Estimated by a model fitted to DFT

| formula | method | remark | result |
|---|---|---|---|
| HfIr$_{3}$(111)/Li(111) interface | surrogate r2SCAN+rVV10 | - | work of separation per unit area 2.8 J/m² |
| Pm-3m PrHg(100) on F-43m AlAs(110) | surrogate r2SCAN+rVV10 | this method failed a lab check: work of separation | work of separation per unit area 1.9 J/m² |
| HfB$_{2}$(11$\bar{2}$0)/ZrIr$_{3}$(110) interface | surrogate r2SCAN+rVV10 | - | work of separation per unit area 5.5 J/m² |
| I41/amd TiO2(112) on P-3m1 Er2O2Se(01-11) | surrogate r2SCAN+rVV10 | - | work of separation per unit area 0.9 J/m² |
| Ta$_{3}$S$_{2}$(010)/Pd$_{7}$Se$_{2}$(10$\bar{1}$) interface | surrogate r2SCAN+rVV10 | - | work of separation per unit area 1.1 J/m² |
| V(110) on Sr-ended SrHfO3(010) (orthorhombic perovskite structure) | surrogate r2SCAN+rVV10 | this method failed a lab check: a work of adhesion's change between two substrates | interface separation energy 1.5 J/m² |
| Im-3m Na(110) on P63/mmc K3Bi(10-10) | surrogate r2SCAN+rVV10 | this method failed a lab check: work of separation | work of separation per unit area 0.2 J/m² |
| Er$_{2}$O$_{2}$Se(01$\bar{1}$1)/AgLaOS(001) interface | surrogate r2SCAN+rVV10 | - | work of separation per unit area 0.8 J/m² |
| c-BN(100)/LaBO$_{3}$(101) interface | surrogate r2SCAN+rVV10 | - | work of separation per unit area 2.7 J/m² |
| Li$_{2}$PdO$_{2}$(001)/SrS(100) interface | surrogate r2SCAN+rVV10 | - | work of separation per unit area 0.5 J/m² |
| P213 RhSi(110) on I41/a CaZnF4(101) | surrogate r2SCAN+rVV10 | this method failed a lab check: work of separation | work of separation per unit area 1.1 J/m² |
| C2/m Ni3Sn4(100) on R-3m Sr2NI(0001) | surrogate r2SCAN+rVV10 | this method failed a lab check: work of separation | work of separation per unit area 0.6 J/m² |
| CuScS$_{2}$(11$\bar{2}$0)/Nd$_{2}$O$_{3}$(0001) interface | surrogate r2SCAN+rVV10 | - | work of separation per unit area 1.1 J/m² |
| Ta$_{6}$S(100)/SrMg(111) interface | surrogate r2SCAN+rVV10 | - | work of separation per unit area 1.9 J/m² |
| Os(0001)/BaSnO$_{3}$(110) interface | surrogate r2SCAN+rVV10 | this method failed a lab check: work of separation | work of separation per unit area 2.1 J/m² |
| Pm-3m NdCd(100) on Pa-3 CoS2(100) | surrogate r2SCAN+rVV10 | - | work of separation per unit area 4.5 J/m² |
| YGa$_{2}$(10$\bar{1}$1)/InGaN$_{2}$(010) [wurtzite (10-10)] interface | surrogate r2SCAN+rVV10 | this method failed a lab check: work of separation | work of separation per unit area 2 J/m² |
| C2/c Ta6S(100) on Pm-3n Nb3Pt(110) | surrogate r2SCAN+rVV10 | - | work of separation per unit area 5 J/m² |
| interface between Al(001) and PtCoO$_{2}$(11$\bar{2}$0) (delafossite type) | surrogate r2SCAN+rVV10 | this method has passed no lab check, and failed one on pairs that react | interface separation energy 3.3 J/m² |
| P63/mmc Ti2GaC(0001) on Pbca ZnSb(100) | surrogate r2SCAN+rVV10 | this method failed a lab check: work of separation | work of separation per unit area 3.1 J/m² |
| TiW(111) [bcc (111)]/Ti$_{6}$O(0001) interface | surrogate r2SCAN+rVV10 | - | work of separation per unit area 4.7 J/m² |
| Fm-3m Rh(111) on P63/mmc TlInS2(0001) | surrogate r2SCAN+rVV10 | this method failed a lab check: work of separation | work of separation per unit area 0.9 J/m² |
| Pd(111) on Ta-ended TaN(0001) (tungsten carbide structure) | surrogate r2SCAN+rVV10 | this method has passed no lab check, and failed one on pairs that react | interface separation energy 5.7 J/m² |
| HfB$_{2}$(10$\bar{1}$1)/YCu$_{5}$(10$\bar{1}$0) interface | surrogate r2SCAN+rVV10 | - | work of separation per unit area 2.8 J/m² |